Machine-learning estimates, not calculations

ferroelectric orthorhombic hafnium oxide, defect pair of a La-on-Hf substitution and a Hf vacancy | surrogate HSE06 (remark: shallow levels aren't counted) | transition level above valence band (0/-1): 1.11 eV